Properties predicted by machine learning for possibly hypothetical materials (not simulated directly):

formula	symmetry	system	method	remark	result
Mn1 N3 Sr1 Ti1	C2/m	V(Ti)	ML-DFT-HSE06	further charges may be stable	ε(+/0) − E_v 0.85 eV
YGaO3–PbHfO3 heterointerface grown on K0.5Na0.5Ta0.75Nb0.25O3(001)	-	-	an ML model of a dielectric-dependent hybrid + spin-orbit coupling	this method failed a lab check	conduction band offset E_c(PbHfO3) − E_c(YGaO3) -1.86 eV
tin	I41/amd	isolated Se solute atom	ML-DFT-r2SCAN	-	ΔH_sol (elemental solute reference) -0.20 eV
NaTaO3/KTaO3 on LSAT(001)	-	-	an ML model of a dielectric-dependent hybrid + spin-orbit coupling	this method failed a lab check	valence band offset E_v(NaTaO3) − E_v(KTaO3) -0.13 eV
Cu1 Ga1 Mn1 Se3	Cc	F(Se), growth conditions giving the lowest defect formation energy	ML-r²SCAN+rVV10 with HSE06 band edges	further charges may be stable	formation energy ΔE_f with the Fermi level at the center of the bandgap 1.63 eV
Al(100) (Fm-3m)/CaSnO3(0001) (R-3) interface, lattice match 2	-	-	ML-r²SCAN+rVV10	this method failed a lab check	work of separation W_sep 0.61 J/m²
Ba1 Mg5 Nb3 O24 Sc7	P1	-	ML-DFT-r2SCAN	-	electron effective mass 7.8 m₀
Si0.79La0.21O1.52N0.25 glass	-	-	ML-DFT-r2SCAN	a learned potential made the glass	ε_s 8.5
Si2 Sn1 Te6(1 1 0)	C2/m	from the bulk band edges	ML-DFT-r2SCAN	-	ionization potential (IP) 5.13 eV
Si(111) with a ZrCu5 overlayer	-	-	ML-r²SCAN with HSE06 band edges	this method failed a lab check	Φ_Bn 0.34 eV
SiGe covered by a-Ti0.6Pr0.4O1.31N0.33	-	-	ML-r²SCAN with hybrid band edges, after melting in r²SCAN	this method failed a lab check; 4f levels left out	conduction band discontinuity (Ti0.6Pr0.4O1.31N0.33 relative to SiGe) 1.03 eV
monolayer antimonene on VTe2	-	-	ML-r²SCAN+rVV10	-	W_ad (unrelaxed) 0.24 J/m²
strontium arsenide	I-42d	-	ML-r²SCAN+rVV10	-	average LTC at 300 K excluding isotope scattering, from r2SCAN Boltzmann transport calculations 1.20 W m-1 K-1
ML WSe2 covered by a-HfTiO4	-	-	ML-r²SCAN with hybrid band edges	a learned potential made the glass; this method failed a lab check	conduction band discontinuity (HfTiO4 relative to WSe2) 0.34 eV
As1 H6 Li1	R-3	-	ML-DFT-r2SCAN	-	m_h* 1.34 m₀
CdF2(111) (Fm-3m) contacted by W2C(111) (Pbcn), lattice match 2	-	-	ML-r²SCAN+rVV10 with HSE06 band edges	this method failed a lab check	Φ_Bn 0.22 eV
P63/mmc MoTe2(0001) on I4/mmm Bi2O2Te(103)	-	-	ML-r²SCAN+rVV10 with HSE06 band edges	-	valence band offset E_v(MoTe2) − E_v(Bi2O2Te) -0.38 eV
zinc	Fm-3m	isolated S solute atom	ML-DFT-r2SCAN	-	ΔH_sol (elemental solute reference) 0.71 eV
B2P2O7F2	P1	-	ML-DFT-r2SCAN	-	static dielectric constant κ 4.27
In0.25Al0.75As0.5625P0.4375–Ga0.125In0.875P heterointerface grown on In0.425Ga0.575As(001)	-	-	ML-HSE06 + spin-orbit coupling	this method failed a lab check	conduction band offset E_c(In0.875Ga0.125P) − E_c(In0.25Al0.75As0.5625P0.4375) -0.30 eV
C4 Co8 Ga3 Sc1(11-20)	R3m	-	ML-DFT-r2SCAN	-	surface energy 1.96 J/m²
CaSi2O5	P-1	N on O's site	ML-r²SCAN with HSE06 band edges	further charges may be stable	ε(0/−) − E_v 2.23 eV
HfN(100)/ML WSi2N4 junction	-	-	ML-r²SCAN+rVV10 with HSE06 band edges	this method failed a lab check	Φ_Bn -0.02 eV
Gd1 Li1 Te2	P3m1	V(Te), growth conditions giving the lowest defect formation energy	ML-r²SCAN+rVV10 with HSE06 band edges	further charges may be stable	formation energy ΔE_f with the Fermi level at the center of the bandgap 1.20 eV
Ag1 Co1 O4 P1(1 0 0)	P-1	from the bulk band edges	ML-r²SCAN+U	-	ionization potential (IP) 6.58 eV
monolayer GeS on Rh(110)	-	-	ML-r²SCAN+rVV10 with HSE06 band edges	this method failed a lab check	Φ_Bn 0.98 eV
Ga0.0625In0.9375As–Cd0.8125Mg0.1875S0.8125Te0.1875 heterointerface grown on InP(001)	-	-	ML-HSE06 + spin-orbit coupling	this method failed a lab check	valence band offset E_v(In0.9375Ga0.0625As) − E_v(Cd0.8125Mg0.1875S0.8125Te0.1875) 1.01 eV
Os1 P1 Rh1	F-43m	-	ML-DFT-r2SCAN	-	estimated energy gap 0.00 eV
Al1 Ge18 O38	I4/mmm	-	ML-DFT-r2SCAN	-	shear modulus 141 GPa
amorphous Si75Mg18Ti7 oxide	-	-	ML-DFT-r2SCAN	a learned potential made the glass	energy of formation per atom -2.92 eV atom⁻¹
Se81Si19 glass	-	-	ML-r²SCAN+rVV10	a learned potential made the glass	density ρ 3.71 g/cm³
Cs2 Se5 Sr1 Ti1(1 0 2)	P-1	-	ML-r²SCAN+rVV10	-	ionization potential (IP) 4.03 eV